ML-hybrid DFT (HSE06) predicts that the Cu self-interstitial in Li$_{2}$CuAsS$_{4}$ (space group I$\bar{4}$) (remark: further charges may be stable) has a (+1/0) donor level above the valence band of 1.69 eV.
ML-r2SCAN+rVV10 with HSE06 band edges predicts that In on Cd's site in Cd4TeSe3 (space group Pmm2) (remark: further charges may be stable) has a (+1/0) donor level above the valence band of 1.27 eV.
ML-DD-RSH-CAM gives H-site Cr in La$_{2}$H$_{2}$TeSe (space group P$\bar{3}$m1) (remark: further charges may be stable) a (+1/0) donor level above the valence band of 0.99 eV.
ML-r2SCAN with HSE06 band edges predicts that Sr on Ag's site in AgAl3As2Se2 (space group P-4m2) (remark: further charges may be stable) has a (+1/0) donor level above the valence band of 2.04 eV.
ML-DD-RSH-CAM predicts that a Ga-site vacancy in CaGa$_{2}$Se$_{4}$ (calcium selenogallate) (space group Fddd) (remark: further charges may be stable) has a (+1/0) donor level above the valence band of 1.19 eV.
ML-r2SCAN with HSE06 band edges gives O-site Cl in SrO$_{2}$ (strontium peroxide) (space group C2/c) (remark: further charges may be stable) a (+1/0) donor level above the valence band of 1.49 eV.
ML-hybrid DFT (HSE06) predicts that Cd-site Sm in Cd$_{5}$TeSe$_{4}$ (space group I$\bar{4}$m2) (remark: further charges may be stable; 4f levels left out) has a (+1/0) donor level above the valence band of 1.27 eV.
ML-hybrid DFT (HSE06) predicts that O-site C in HgCd$_{2}$O$_{3}$ (space group R$\bar{3}$m) (remark: further charges may be stable) has a (+1/0) donor level above the valence band of 1.20 eV.
ML-r2SCAN with HSE06 band edges gives interstitial Y in Y3IrO6 (space group R-3) (remark: further charges may be stable) a (+1/0) donor level above the valence band of 1.06 eV.
ML-DD-RSH-CAM predicts that Mg on Cu's site in Cu6SnWS8 (space group F-43m) (remark: further charges may be stable) has a (+1/0) donor level above the valence band of 1.63 eV.
ML-hybrid DFT (HSE06) predicts that Si on Al's site in Sr3AlSb3 (space group Cmce) (remark: further charges may be stable) has a (+1/0) donor level above the valence band of 0.95 eV.
ML-hybrid DFT (HSE06) predicts that Cu on Be's site in BeSiAs2 (space group I-42d) (remark: further charges may be stable) has a (+1/0) donor level above the valence band of 0.01 eV.
ML-hybrid DFT (HSE06) predicts that F on O's site in ZnTiO3 (space group R3c) (remark: further charges may be stable) has a (+1/0) donor level above the valence band of 3.73 eV.
ML-r2SCAN+rVV10 with HSE06 band edges predicts that Ge-site Bi in Ag$_{2}$HgGeTe$_{3}$S (space group Cm) (remark: further charges may be stable) has a (+1/0) donor level above the valence band of 0.36 eV.
ML-hybrid DFT (HSE06) predicts that Al-site Ti in BaAl$_{2}$(P$_{2}$O$_{7}$)$_{2}$ (space group P$\bar{1}$) (remark: further charges may be stable) has a (+1/0) donor level above the valence band of 3.57 eV.
ML-r2SCAN with HSE06 band edges predicts that interstitial H in NaCd2AlO4 (space group Pmn21) (remark: further charges may be stable) has a (+1/0) donor level above the valence band of 2.78 eV.
ML-DD-RSH-CAM gives Nb on Mg's site in Nb2Mg4O9 (space group P-3c1) (remark: further charges may be stable) a (+1/0) donor level above the valence band of 5.22 eV.
ML-r2SCAN with HSE06 band edges gives interstitial La in Na10La5ScW8O38 (space group R3) (remark: further charges may be stable) a (+1/0) donor level above the valence band of 4.42 eV.
ML-r2SCAN+rVV10 with HSE06 band edges predicts that Ag-site Sr in Ag$_{2}$ZnSiTe$_{4}$ (space group I$\bar{4}$) (remark: further charges may be stable) has a (+1/0) donor level above the valence band of 1.49 eV.
ML-hybrid DFT (HSE06) predicts that the Cs self-interstitial in CsLuS$_{2}$ (space group R$\bar{3}$m) (remark: further charges may be stable) has a (+1/0) donor level above the valence band of 2.99 eV.
ML-hybrid DFT (HSE06) gives Sb-site S in InSbO$_{4}$ (indium antimonate) (space group P2$_{1}$/c) (remark: further charges may be stable) a (+1/0) donor level above the valence band of 2.17 eV.
ML-r2SCAN with HSE06 band edges gives O-site F in MgV$_{2}$O$_{6}$ (magnesium metavanadate) (space group C2/m) (remark: further charges may be stable) a (+1/0) donor level above the valence band of 2.50 eV.
ML-r2SCAN with HSE06 band edges gives O-site Cl in Sr$_{10}$Al$_{12}$InSbO$_{32}$ (space group P2$_{1}$) (remark: further charges may be stable) a (+1/0) donor level above the valence band of 4.07 eV.
ML-hybrid DFT (HSE06) gives a Tl-site vacancy in TlBa$_{2}$(OH)$_{7}$ (space group C2/c) (remark: further charges may be stable) a (+1/0) donor level above the valence band of 1.69 eV.
ML-r2SCAN with HSE06 band edges predicts that the Ba self-interstitial in BaPbO$_{3}$ (barium metaplumbate) (space group Pm$\bar{3}$m) (remark: further charges may be stable) has a (+1/0) donor level above the valence band of 0.85 eV.
ML-r2SCAN+rVV10 with HSE06 band edges gives interstitial Lu in CsLuSe2 (space group R-3m) (remark: further charges may be stable) a (+1/0) donor level above the valence band of 2.50 eV.
ML-DD-RSH-CAM predicts that Sr-site Ba in Sr$_{2}$SnO$_{4}$ (strontium orthostannate) (space group I4/mmm) (remark: further charges may be stable) has a (+1/0) donor level above the valence band of 1.77 eV.
ML-r2SCAN+rVV10 with HSE06 band edges gives an In-on-Sb antisite defect in In$_{3}$AlSb$_{4}$ (space group I$\bar{4}$2m) (remark: further charges may be stable) a (+1/0) donor level above the valence band of 0.13 eV.
ML-hybrid DFT (HSE06) predicts that O-site N in LuNbO$_{4}$ (lutetium niobate) (space group I4$_{1}$/a) (remark: further charges may be stable) has a (+1/0) donor level above the valence band of 1.96 eV.
ML-hybrid DFT (HSE06) predicts that Br on Te's site in AgInTeSe (space group Cc) (remark: further charges may be stable) has a (+1/0) donor level above the valence band of 0.93 eV.
ML-r2SCAN+rVV10 with HSE06 band edges gives S-site N in Bi$_{2}$Se$_{2}$S (space group R3m) (remark: further charges may be stable) a (+1/0) donor level above the valence band of 0.04 eV.
ML-hybrid DFT (HSE06) predicts that interstitial H in Cd2InAgHgTe5 (space group P21/c) (remark: further charges may be stable) has a (+1/0) donor level above the valence band of 0.93 eV.